According to ML-r2SCAN, the (112) surface of Ce3As4 [P4/nmm] has a surface energy of 0.89 J/m². According to ML-r2SCAN+U, Mn2(AlO3)F [Pnma] has a formation energy of -2.70 eV per atom. At the ML-r2SCAN level, Ag1 Au12 Ru2 Zn3 [P6/mmm] shows a formation energy of 0.02 eV per atom. At the ML-r2SCAN+rVV10 level, BaGa2Se4 [P-3m1] shows a shear modulus of 14.8 GPa. At the ML-r2SCAN+rVV10 level, amorphous Ta54Co46 oxide (remark: a learned potential made the glass) shows a density of 7.09 g/cm³. According to ML-HSE06, Bi1 In7 La24 O48 [Cm] has an electronic permittivity of 3.99. At the ML model of a dielectric-dependent hybrid + spin-orbit coupling level, the interface of β-AlGaO3 with β-Ga2O3 grown on β-Al0.5In0.25Ga1.25O3(−201) (remark: this method failed a lab check) shows an electron barrier from the first layer into the second of -0.82 eV. At the ML model of a dielectric-dependent hybrid + spin-orbit coupling level, the interface of β-(AlxGa1−x)2O3 (x = 0.25) with β-AlInxGa1−xO3 (x = 0.5) grown on β-Al1.5In0.5O3(010) (remark: this method failed a lab check) shows an electron barrier from the first layer into the second of -0.47 eV.